Crystal; Functional; Remark; Static dielectric constant
a-SnO2-Ga2O3-Al2O3 (molar ratio 76.5:18.5:4.9); ML-DFT (r2SCAN); a learned potential made the glass; 13.5
a-Al2O3-La2O3-HfO2 (molar ratio 42.6:31.3:26.1); ML-DFT (r2SCAN); a learned potential made the glass; 16.3
amorphous Sn35In29Al23Zn13 oxide; ML-DFT (r2SCAN); a learned potential made the glass; 13.8
a-Te0.84Y0.16O0.84N0.72; ML-DFT (r2SCAN); a learned potential made the glass; 20.5
amorphous Mg63Ge29In8 oxide; ML-DFT (r2SCAN); a learned potential made the glass; 10.4
a-HfO2-Al2O3-SiO2 (molar ratio 69.4:15.6:15); ML-DFT (r2SCAN); a learned potential made the glass; 13.9
amorphous Zr85Ti15 oxynitride with 36% N; ML-DFT (r2SCAN); a learned potential made the glass; 29.2
a-SnO2-B2O3-SiO2 (molar ratio 69:14.9:16.1); ML-DFT (r2SCAN); a learned potential made the glass; 10.4
a-Ta2O5-SiO2-SrO (molar ratio 47.1:32.4:20.6); ML-DFT (r2SCAN); a learned potential made the glass; 13.5
a-Se49Si28As23; ML-DFT (r2SCAN); a learned potential made the glass; 7.5
a-ZrO2-TiO2-Al2O3 (molar ratio 85.1:12.3:2.6); ML-DFT (r2SCAN); a learned potential made the glass; 23.6
a-La2O3-Y2O3-WO3 (molar ratio 45.6:29.8:24.6); ML-DFT (r2SCAN); a learned potential made the glass; 22.0
a-Al2O3-HfO2-Na2O (molar ratio 40.8:46.2:13.1); ML-DFT (r2SCAN); a learned potential made the glass; 11.2
a-Hf0.84Zr0.16O1.53N0.31; ML-DFT (r2SCAN); a learned potential made the glass; 22.3
amorphous Hf28In18S54; ML-DFT (r2SCAN); a learned potential made the glass; 21.6
a-Ga0.41Al0.35B0.24O0.67N0.55; ML-DFT (r2SCAN); a learned potential made the glass; 9.7